Estimated by a model fitted to DFT

crystal	theory	remark	result
R-3m Cs2O(10-14) on Fm-3m K2SiF6(110)	ML-estimated r2SCAN+rVV10	-	interface separation energy 0.4 J/m²
ZnSnSb2(100)/PbSe(100) junction	ML-estimated r2SCAN+rVV10	-	interface separation energy 0.3 J/m²
P63/mcm Zr5Al3C(10-11) on I41/amd YSi2(103)	ML-estimated r2SCAN+rVV10	-	interface separation energy 2.8 J/m²
LaRh(001)/ZrSi2(021) junction	ML-estimated r2SCAN+rVV10	-	interface separation energy 2.7 J/m²
Sr(001) on top of WSi2(001)	ML-estimated r2SCAN+rVV10	this method has passed no lab check, and failed one on pairs that react	work of interfacial separation per unit area 2.2 J/m²
P63/mmc TaS2(0001) on Pm-3n Nb3Au(100)	ML-estimated r2SCAN+rVV10	-	interface separation energy 2.4 J/m²
Au(110)/Ni3N(11-21) junction	ML-estimated r2SCAN+rVV10	-	interface separation energy 2.8 J/m²
I4/mmm Li2CN2(101) on P63/mmc MoSe2(0001)	ML-estimated r2SCAN+rVV10	-	interface separation energy 0.3 J/m²